Surrogate-model predictions

hexagonal gallium nitride, pair made of a vanadium interstitial and a Zn substitutional on Ga | surrogate DFT-HSE06 | pair binding energy (> 0 is attractive) for neutral pair from neutral constituents: 3.57 eV
cassiterite (tin dioxide), Mn-Zn pair (Mn_i–Zn_Sn) | ML-estimated DFT-HSE06 | pair binding energy (> 0 is attractive) for EF at the CBM: 1.93 eV
zircon-type ZrSiO4, vacancy-Br pair (V_Si–Br_O) | estimated DFT-HSE06 | pair binding energy (> 0 is attractive) for Br_O^{+} + V_Si^{4-} → (Br_O–V_Si)^{3-}: 3.8 eV
monoclinic hafnium oxide (P21/c, monoclinic), P-F pair (P_O–F_O) | surrogate DFT-HSE06 | pair binding energy (> 0 is attractive) for neutral pair from neutral constituents: 3.73 eV
monoclinic HZO (HfZrO4) (Pc, monoclinic), Na-In pair (Na_i–In_Zr), atomically ordered alloy | ML-predicted DFT-HSE06 | pair binding energy (> 0 is attractive) for In_Zr^{0} + Na_i^{+} → (In_Zr–Na_i)^{+}: 0.2 eV
fluorite calcium fluoride, vacancy-O pair (V_F–O_F) | estimated DFT-HSE06 | pair binding energy (> 0 is attractive) for O_F^{2+} + V_F^{+} → (O_F–V_F)^{3+}: -0.75 eV
α-quartz silica, O-N pair (O_i–N_i) | ML-DFT-HSE06 | pair binding energy (> 0 is attractive) for N_i^{0} + O_i^{0} → (N_i–O_i)^{0}: 2.68 eV
alpha-alumina (R-3c, rhombohedral), B-B pair (B_Al–B_Al) | estimated DFT-HSE06 | pair binding energy (> 0 is attractive) for B_Al^{2-} + B_Al^{-} → (B_Al–B_Al)^{3-}: 1.73 eV
diamond cubic Si (Fd-3m), Ag on Si's site next to interstitial vanadium (V, which isn't a vacancy) | ML-predicted DFT-HSE06 | pair binding energy (> 0 is attractive) for Ag_Si^{-} + vanadium_i^{+} → (Ag_Si–vanadium_i)^{0}: 1.85 eV
4H-silicon carbide, Ti-Cr pair (Ti_Si–Cr_Si) | surrogate DFT-HSE06 | pair binding energy (> 0 is attractive) for EF at the CBM: 0.12 eV
zinc blende gallium arsenide, Fe-Ni pair (Fe_i–Ni_Ga) | ML-estimated DFT-HSE06 | pair binding energy (> 0 is attractive) for EF at the CBM: 0.2 eV
w-aluminum nitride, La-Hf pair (La_Al–Hf_Al) | ML-predicted DFT-HSE06 | pair binding energy (> 0 is attractive) for EF at the CBM: 0.61 eV
monoclinic gallium oxide, vacancy-Sr pair (V_Ga–Sr_Ga) | estimated DFT-HSE06 | pair binding energy (> 0 is attractive) for Sr_Ga^{-} + V_Ga^{2-} → (Sr_Ga–V_Ga)^{3-}: 0.14 eV
monoclinic IGZO (InGaZnO4) (P2/m, monoclinic), As-As pair (As_Zn–As_Ga), atomically ordered alloy | ML-estimated DFT-HSE06 | pair binding energy (> 0 is attractive) for As_Ga^{0} + As_Zn^{+} → (As_Ga–As_Zn)^{+}: 0.32 eV
bixbyite indium oxide, Te-Mn pair (Te_O–Mn_In) | ML-DFT-HSE06 | pair binding energy (> 0 is attractive) for Mn_In^{0} + Te_O^{0} → (Mn_In–Te_O)^{0}: 0.65 eV
zinc blende indium phosphide (F-43m, cubic), Ti-N pair (Ti_In–N_P) | ML-DFT-HSE06 | pair binding energy (> 0 is attractive) for neutral pair from neutral constituents: 0.13 eV
h-boron nitride (P63/mmc, hexagonal), Mg-As pair (Mg_B–As_N) | estimated DFT-HSE06 | pair binding energy (> 0 is attractive) for EF at the CBM: 0.05 eV
beta-silicon nitride, Si-In pair (Si_N–In_Si) | surrogate DFT-HSE06 | pair binding energy (> 0 is attractive) for neutral pair from neutral constituents: 3.98 eV
2H-tungsten diselenide, Ti-Lu pair (Ti_W–Lu_W) | ML-predicted DFT-HSE06 | pair binding energy (> 0 is attractive) for EF at the CBM: -1.46 eV
cubic BAs (F-43m), Cu on B's site next to Zr on B's site | surrogate DFT-HSE06 | pair binding energy (> 0 is attractive) for neutral pair from neutral constituents: 1.93 eV
rhombohedral LaAlO3 (R-3c), Sr on La's site next to interstitial Na | ML-predicted DFT-HSE06 | pair binding energy (> 0 is attractive) for Sr_La^{+} + Na_i^{+} → (Sr_La–Na_i)^{2+}: 0.05 eV
diamond-cubic germanium, Fe-vacancy pair (Fe_i–V_Ge) | surrogate DFT-HSE06 | pair binding energy (> 0 is attractive) for neutral pair from neutral constituents: 1.96 eV